| formula | space group | case | theory | result |
|---|---|---|---|---|
| Th2Cr5CuSe11 | C2221 | - | ML-r²SCAN+rVV10 | 12 component of the elastic stiffness tensor in Voigt notation 50 GPa |
| Ba9MgSc3Cu12Ge12 | I-43m | - | ML-DFT-r2SCAN | volume per atom 23.0 Å³ per atom |
| Ca2LaFe3Rh | Immm | - | ML-DFT-r2SCAN | ε_2 at 0.75 eV excluding the intraband (Drude) term 37.0 |
| BiGa2InO6 | C2/c | - | ML-DFT-r2SCAN | electron mass parallel to the c-axis 0.68 m0 |
| Na2Ni2In | P-3m1 | - | ML-r²SCAN+rVV10 | ρ_calc 4.27 g cm⁻³ |
| SNbF6 | R-3m | - | ML-DFT-r2SCAN | cohesive energy 4.49 eV/atom |
| SrSn2O3 | Pnma | for T = 300 K | ML-r²SCAN+rVV10 | frequency ω at which the normalized cumulative κ_L reaches 90% 116 cm-1 |
| CaV2CN2 | P63/mmc | - | ML-DFT-PBEsol | magnetic moment per atom 0.000 μ_B/atom |
| Ca2Cu2In3 | Cmcm | - | ML-DFT-r2SCAN | ε_2 at 3 eV excluding the intraband (Drude) term 10.6 |
| TiAs2O6 | C2/m | - | ML-DFT-r2SCAN | estimated band gap volume deformation potential -1.44 eV |
| FeZrSbO6 | P42nm | - | ML-r²SCAN+U shifted to the HSE06 gap | refractive index for 589 nm light polarised parallel to the c-axis 2.20 |
| BaPb2(BO3)2 | P-3 | - | ML-r²SCAN+SOC | valence-band spin-splitting strength α_v 0.0000 eV Å |
| K2MgSn18Bi3 | Pmmm | - | ML-DFT-r2SCAN | ε_2 at 2 eV excluding the intraband (Drude) term 29.2 |
| Mg2Sn2As3P | C2 | - | ML-DFT-HSE06 | estimated lowest direct bandgap including spin-orbit interaction 1.43 eV |
| MgYCu3 | Cmcm | - | ML-DFT-r2SCAN | mean imaginary dielectric constant ε₂ due to interband transitions at wavelengths of 800 to 2500 nm 47.2 |
| ScZnMoGa | F-43m | - | ML-DFT-r2SCAN | volume per atom 16.0 Å³ per atom |
| SrTiO3 | Pm-3m | interstitial H | ML-r²SCAN, against HSE06's band edges | energy separation between the deepest defect level and the nearest band edge 0.297 eV |
| AgZnAlTe3 | Cm | - | ML-r²SCAN+rVV10 and r²SCAN | square of the maximum thickness-mode electromechanical coupling factor 0.16 % |
| Ca2H3Cl | P-3m1 | - | ML-DFT-r2SCAN | energy separation between the two lowest conduction bands 0.53 eV |
| Ca2NiTcO6 | P21/c | - | ML-r²SCAN+U | centroid of the phonon DOS 334 cm-1 |
| TaTi3Nb3Al4Co4Rh | F-43m | - | ML-DFT-r2SCAN | ρ_0 × λ 41.0 ×10⁻¹⁶ Ω m² |
| Ga12Cu15Ag5 | P212121 | - | ML-DFT-r2SCAN | vibrational contribution to the free energy at 1000 K -435 meV per atom |
| Cs2NaSbCl6 | Fm-3m | - | ML-r²SCAN+rVV10 | cohesive energy including spin-orbit coupling 3.17 eV/atom |
| GePdRh4W | Cmcm | - | ML-DFT-r2SCAN | free-carrier plasma energy without interband screening 3.48 eV |